At the ML-r2SCAN level, Au4TiZr2 [I4/mmm] shows a shear modulus of 52 GPa.

At the ML-r2SCAN level, GaCu3Ca4 [Cmcm] shows a bulk modulus of 38.5 GPa.